Machine-learning estimates, not calculations

When a hexagonal Ru(0001)/rhombohedral PdCoO2(01-15) junction is calculated with ML-r2SCAN+rVV10, the ideal work of separation (W_sep) is 3.23 J m-2.

We ran ML-r2SCAN+rVV10 on a cubic YZn(110)/tetragonal NbAs(001) junction and found that its ideal work of separation (W_sep) is 3.41 J m-2.

We ran ML-r2SCAN+rVV10 on a tetragonal Mn2Au(001)/cubic LaSn3(100) junction and found that its ideal work of separation (W_sep) is 2.76 J m-2.

When an orthorhombic V6Si5(110)/trigonal CaMg2Sb2(10-11) junction is calculated with ML-r2SCAN+rVV10 (remark: this method failed a lab check: work of separation), the ideal work of separation (W_sep) is 1.41 J m-2.

We ran ML-r2SCAN+rVV10 on a cubic SrHg(100)/tetragonal Gd2BiO2(101) junction and found that its ideal work of separation (W_sep) is 1.58 J m-2.

When the TiN(001)/NbSi2(11−21) interface is calculated with ML-r2SCAN+rVV10 (remark: this method has passed no lab check, and failed one on pairs that react), the separation work is 2.28 J m-2.

We ran ML-r2SCAN+rVV10 on an orthorhombic Cr3C(010)/hexagonal LiO(0001) junction (remark: this method failed a lab check: work of separation) and found that its ideal work of separation (W_sep) is 4.45 J m-2.

When a hexagonal ZrB2(10-11)/tetragonal Hf5Te4(110) junction is calculated with ML-r2SCAN+rVV10, the ideal work of separation (W_sep) is 1.76 J m-2.

When an orthorhombic LaRh(010)/tetragonal Mg2NF(001) junction is calculated with ML-r2SCAN+rVV10 (remark: this method failed a lab check: work of separation), the ideal work of separation (W_sep) is 1.38 J m-2.

When P4/nmm TaMoN(001) on Fm-3m HfN(100) is calculated with ML-r2SCAN+rVV10, the ideal work of separation (W_sep) is 4.02 J m-2.

When a cubic SrHg(110)/cubic CdF2(110) junction is calculated with ML-r2SCAN+rVV10 (remark: this method failed a lab check: work of separation), the ideal work of separation (W_sep) is 2.01 J m-2.

When Pm-3m Na3OCl(110) on Pnma YScO3(100) is calculated with ML-r2SCAN+rVV10, the ideal work of separation (W_sep) is 0.82 J m-2.

We ran ML-r2SCAN+rVV10 on a hexagonal WSe2(0001)/cubic AlAs(100) junction and found that its ideal work of separation (W_sep) is 0.36 J m-2.

When a cubic Ta(110)/orthorhombic SrSnO3(001) junction is calculated with ML-r2SCAN+rVV10 (remark: this method failed a lab check: work of separation), the ideal work of separation (W_sep) is 4.17 J m-2.

We ran ML-r2SCAN+rVV10 on Fm-3m Ag(100) on C2/c Pd5B2(201) and found that its ideal work of separation (W_sep) is 2.59 J m-2.

When P4/mmm TiAl(101) on P63/mmc Na3P(10-10) is calculated with ML-r2SCAN+rVV10 (remark: this method failed a lab check: work of separation), the ideal work of separation (W_sep) is 1.13 J m-2.

We ran ML-r2SCAN+rVV10 on a cubic TiIr3(100)/monoclinic LaTaO4(100) junction (remark: this method failed a lab check: work of separation) and found that its ideal work of separation (W_sep) is 1.64 J m-2.

When a hexagonal AuSn(0001)/tetragonal NbGa3(001) junction is calculated with ML-r2SCAN+rVV10, the ideal work of separation (W_sep) is 2.28 J m-2.

We ran ML-r2SCAN+rVV10 on a hexagonal NbGe2(10-10)/orthorhombic SrGd2O4(001) junction (remark: this method failed a lab check: work of separation) and found that its ideal work of separation (W_sep) is 1.59 J m-2.

We ran ML-r2SCAN+rVV10 on a cubic Mo3Ga(111)/hexagonal CaAgAs(0001) junction (remark: this method failed a lab check: work of separation) and found that its ideal work of separation (W_sep) is 1.93 J m-2.

When a cubic YPt3(100)/cubic Ti2C(100) junction is calculated with ML-r2SCAN+rVV10, the ideal work of separation (W_sep) is 4.13 J m-2.

We ran ML-r2SCAN+rVV10 on a rhombohedral RbSmSe2(10-14)/tetragonal AgGaTe2(110) junction and found that its ideal work of separation (W_sep) is 0.39 J m-2.

When a cubic Pd(100)/monoclinic MoO2(010) junction is calculated with ML-r2SCAN+rVV10, the ideal work of separation (W_sep) is 1.64 J m-2.

When a cubic TiTc(111)/cubic TaIr3(100) junction is calculated with ML-r2SCAN+rVV10, the ideal work of separation (W_sep) is 5.16 J m-2.